Neural-network predictions for known or invented materials (not calculations)

With ML-r2SCAN+U+rVV10, we obtain for Cs5BaLaFe2O8 (Pnma) an effective mass of electrons of 1.10 m_e.